README: all listed values are machine-learned estimates of what the stated method would give and should not be cited as calculations or measurements. Some random noise has been added.

For reference, the ML-estimated r2SCAN+rVV10 relaxed work of separation (impurity left on the energetically preferred surface) for W(110)/TaN(001) (rock salt type) with Zr impurities at 4.2e14 cm⁻² between film and substrate (remark: this method has passed no lab check, and failed one on pairs that react) is 2.14 J/m^2.
We consider Mo(110) in contact with rhombohedral perovskite-structured LaAlO₃(10-10) across an interface containing 3.6e14 atoms/cm² of H (remark: not checked against measurements), for which the ML-estimated DFT-r2SCAN relaxed work of separation (impurity left on the energetically preferred surface) is about 0.9 J/m^2.
What does ML-estimated r2SCAN+rVV10 give for the work of separation of X2 oxyorthosilicate-structured Y₂SiO₅(-111) coated with Ni(001), with H at an areal density of 2.6 nm^-2 at the boundary (remark: this method failed a lab check: a work of adhesion's change between two substrates)? 1.32 J/m^2.
When the Pt₃Sn(111)/fluorite-structured CaF₂(111) interface with 7.9 atoms/nm² of S (remark: this method failed a lab check: a work of adhesion's change between two substrates) is treated with ML-estimated r2SCAN+rVV10, the relaxed work of separation (cost per unit area of detaching the film, with the impurity on the more favourable face) is 0.4 J/m^2.
The short answer is that the ML-estimated r2SCAN+rVV10 separation energy per unit area (after relaxation, impurity kept on the side that minimizes the energy) for Ag(001) in contact with rhombohedral MoB2-structured MoB₂(10-14) across an interface containing C at a coverage of 1/3 ML (remark: this method has passed no lab check, and failed one on pairs that react) is 1.8 J/m^2.
Here the relaxed work of separation (impurity left on the energetically preferred surface) for Pt(001) on Re-terminated rhenium diboride-structured ReB₂(0001) with Si at 2.3 atoms per nm² between them (remark: not checked against measurements) is given by ML-estimated DFT-r2SCAN as 4.8 J/m^2.
Density functional theory with ML-estimated DFT-r2SCAN puts the separation energy per unit area (after relaxation, impurity kept on the side that minimizes the energy) for Bi(0001) in contact with V-terminated 211 MAX-structured V₂AlC(0001) across an interface containing H at 0.57 monolayer coverage (remark: not checked against measurements) at 1.5 J/m^2.
Method: ML-estimated DFT-r2SCAN; property: impurity-modified work of separation; structure: Ir(111) deposited over 0.56 ML of C on Fe2P-structured Pd₂Si(0001) (remark: not checked against measurements); value: about 2.1 J/m^2.
We report the ML-estimated r2SCAN+rVV10 film-substrate work of separation (including relaxation, with the impurity remaining on the surface where it is more stable) for Pb(111) in contact with B-terminated aluminium diboride-structured TaB₂(0001) across an interface containing B at 6.7 atoms per nm² (remark: this method has passed no lab check, and failed one on pairs that react) as 1.02 J/m^2.
For rhenium diboride-structured ReB₂(11-20) coated with Ag(111), with an amount of Si equivalent to 0.60 ML at the boundary (remark: this method has passed no lab check, and failed one on pairs that react), the separation energy per unit area (after relaxation, impurity kept on the side that minimizes the energy) at the ML-estimated r2SCAN+rVV10 level of theory is 2.0 J/m^2.
The ML-estimated r2SCAN+rVV10 number for the relaxed work of adhesion of a layer of Ag(111) on a substrate of TiO₂(110) (rutile type) with Mn at a coverage of 0.56 ML sandwiched between them (remark: this method failed a lab check: a work of adhesion's change between two substrates) is about 1.89 J/m^2.
With ML-estimated DFT-r2SCAN, the relaxed separation work for an overlayer of Ta(110) on HfO₂(110) (polar orthorhombic hafnia type) with a sheet density of 1.1e15 B atoms per cm² at the buried interface (remark: not checked against measurements) is about 1.2 J/m^2.
For the relaxed separation energy per unit area of an interface holding N at 0.40 monolayer coverage between Cu(111) and FeSi-structured RhSi(001) (remark: not checked against measurements), ML-estimated DFT-r2SCAN yields 1.57 J/m^2.
We report the ML-estimated r2SCAN+rVV10 work of separation (relaxed, with the impurity staying on whichever surface gives the lower energy) for the Rh(001)/fluorite-structured CaF₂(111) interface after the addition of 2.0 atoms of O per square nanometre (remark: this method failed a lab check: a work of adhesion's change between two substrates) as 0.6 J/m^2.
The ML-estimated r2SCAN+rVV10 functional places the relaxed adhesion energy (work per area to split the interface, minimized over which surface keeps the impurity) for the Na(110)-on-bixbyite-structured Sc₂O₃(110) interface carrying 12.5 H atoms per square nanometre (remark: this method failed a lab check: a work of adhesion's change between two substrates) at 0.8 J/m^2.
